Estimates, from a fitted model

# ML-estimated E_g [eV]; ML-estimated thermal conductivity [W/(m K)]; ML-estimated Young's modulus [gigapascals]; ML-estimated volume per atom [Å³ per atom]; ML-estimated highest zone-centre phonon frequency [cm⁻¹]
KBiAs2S6 1.78, 0.70, 30, 25, 419
Cs3GaTe3 2.39, 0.51, 17, 45, 202
Pnma LuBrS 3.92, 2.71, 44, 28, 307
O2Si0.97Zn0.03 8.17, 5.4, 90, 13.2, 1179
Cd0.6Mg0.4Se 2.63, 2.87, 42, 27, 297
Cu4.8Ni1.2Ge6O24H12 3.54, 3.24, 90, 10.1, 2409
P21/c Cs4Hg0.29Ca0.71Se4HO0.5 1.78, 0.372, 19, 35, 915
Gd3OsRh3O11 0.98, 4.31, 190, 11.9, 691
Fm-3m Mg0.96Ca0.04O 7.62, 20.4, 290, 9.5, 517
In4CuSe7 1.10, 2.26, 45, 27, 228
Br6Pb3.96Ba0.04Se 2.61, 0.343, 25, 31, 153
Sn0.98Ga0.02Se2 1.15, 4.67, 45, 26, 251
SrMgNi(AsO4)2 3.95, 2.42, 120, 12.5, 946
Mg3Er2(PSe4)4 1.98, 1.35, 41, 26, 467
Cs2SnI5.15Br0.85 1.31, 0.363, 13, 43, 180
B0.99CuS0.99Br0.01N0.99 2.57, 6.9, 100, 13.6, 1599